{"compound": "Y4Sc4AgSn2", "space_group": "P-1", "method": "ML-DFT-r2SCAN", "interband part of Im ε(ω) at a photon energy of 1.25 eV": 25}
{"compound": "LaAu6Bi2", "space_group": "Immm", "method": "ML-DFT-r2SCAN", "interband part of Im ε(ω) at a photon energy of 1.25 eV": 33}
{"compound": "Rh4Zn5Ga", "space_group": "No. 20", "method": "ML-DFT-r2SCAN", "interband part of Im ε(ω) at a photon energy of 1.25 eV": 29}
{"compound": "TiNiCu", "space_group": "C2/m", "method": "ML-DFT-r2SCAN", "interband part of Im ε(ω) at a photon energy of 1.25 eV": 19}
{"compound": "CuAuAs", "space_group": "No. 194", "method": "ML-r²SCAN+rVV10", "interband part of Im ε(ω) at a photon energy of 1.25 eV": 25}
{"compound": "Ru2HfGa", "space_group": "No. 187", "method": "ML-DFT-r2SCAN", "interband part of Im ε(ω) at a photon energy of 1.25 eV": 27}
{"compound": "La2MgIr", "space_group": "Cmcm", "method": "ML-r²SCAN+rVV10", "interband part of Im ε(ω) at a photon energy of 1.25 eV": 26}
{"compound": "Sb2GaSe", "space_group": "No. 166", "method": "ML-DFT-r2SCAN", "interband part of Im ε(ω) at a photon energy of 1.25 eV": 25}
{"compound": "NiRu2Zn", "space_group": "No. 225", "method": "ML-DFT-r2SCAN", "interband part of Im ε(ω) at a photon energy of 1.25 eV": 58}
{"compound": "Ca3ThGa24", "space_group": "Cmmm", "method": "ML-DFT-r2SCAN", "interband part of Im ε(ω) at a photon energy of 1.25 eV": 67}
{"compound": "Zr10Ti3InGa4", "space_group": "P2/m", "method": "ML-DFT-r2SCAN", "interband part of Im ε(ω) at a photon energy of 1.25 eV": 33}
{"compound": "Zr3Ir2FeSn2Al", "space_group": "No. 38", "method": "ML-DFT-r2SCAN", "interband part of Im ε(ω) at a photon energy of 1.25 eV": 29}
{"compound": "La2Cu2NiSb3Pt8", "space_group": "P4/mmm", "method": "ML-DFT-r2SCAN", "interband part of Im ε(ω) at a photon energy of 1.25 eV": 32}
{"compound": "TaNb2Rh", "space_group": "No. 131", "method": "ML-DFT-r2SCAN", "interband part of Im ε(ω) at a photon energy of 1.25 eV": 51}
{"compound": "Nb5IrRuAu3", "space_group": "No. 123", "method": "ML-DFT-r2SCAN", "interband part of Im ε(ω) at a photon energy of 1.25 eV": 38}
{"compound": "SrSc4Pd5", "space_group": "P4/mmm", "method": "ML-DFT-r2SCAN", "interband part of Im ε(ω) at a photon energy of 1.25 eV": 18}
{"compound": "NaAmO2", "space_group": "I41/amd", "method": "ML-DFT-r2SCAN", "interband part of Im ε(ω) at a photon energy of 1.25 eV": 2.3}
{"compound": "Zr2MnPt", "space_group": "No. 225", "method": "ML-DFT-r2SCAN", "interband part of Im ε(ω) at a photon energy of 1.25 eV": 27}
{"compound": "HfTiNbTc", "space_group": "No. 216", "method": "ML-DFT-r2SCAN", "interband part of Im ε(ω) at a photon energy of 1.25 eV": 26}
{"compound": "Sr2Ni2Zn", "space_group": "No. 15", "method": "ML-DFT-r2SCAN", "interband part of Im ε(ω) at a photon energy of 1.25 eV": 24}
{"compound": "Y2ZnSi", "space_group": "P4/mmm", "method": "ML-DFT-r2SCAN", "interband part of Im ε(ω) at a photon energy of 1.25 eV": 23}
{"compound": "Mo6AlAu", "space_group": "No. 200", "method": "ML-DFT-r2SCAN", "interband part of Im ε(ω) at a photon energy of 1.25 eV": 51}
{"compound": "Zr7Cr21Ga12Os6C2", "space_group": "No. 139", "method": "ML-DFT-r2SCAN", "interband part of Im ε(ω) at a photon energy of 1.25 eV": 32}
{"compound": "Ca2Hf2Al2Sb6Pt", "space_group": "Pnma", "method": "ML-DFT-r2SCAN", "interband part of Im ε(ω) at a photon energy of 1.25 eV": 18}
{"compound": "YScGa6", "space_group": "No. 187", "method": "ML-DFT-r2SCAN", "interband part of Im ε(ω) at a photon energy of 1.25 eV": 45}
{"compound": "Hf3Se3Ga2", "space_group": "P-62m", "method": "ML-DFT-r2SCAN", "interband part of Im ε(ω) at a photon energy of 1.25 eV": 18}
{"compound": "MnCo8", "space_group": "No. 139", "method": "ML-DFT-r2SCAN", "interband part of Im ε(ω) at a photon energy of 1.25 eV": 28}
{"compound": "Y4CoAg", "space_group": "C2/c", "method": "ML-DFT-r2SCAN", "interband part of Im ε(ω) at a photon energy of 1.25 eV": 26}
{"compound": "AlCu3Ga2", "space_group": "No. 164", "method": "ML-DFT-r2SCAN", "interband part of Im ε(ω) at a photon energy of 1.25 eV": 33}
{"compound": "La2AuSi2", "space_group": "No. 12", "method": "ML-DFT-r2SCAN", "interband part of Im ε(ω) at a photon energy of 1.25 eV": 20}
{"compound": "Mg15Zr", "space_group": "No. 187", "method": "ML-DFT-r2SCAN", "interband part of Im ε(ω) at a photon energy of 1.25 eV": 49}
{"compound": "Ti8In13Ir5Rh2", "space_group": "No. 123", "method": "ML-DFT-r2SCAN", "interband part of Im ε(ω) at a photon energy of 1.25 eV": 35}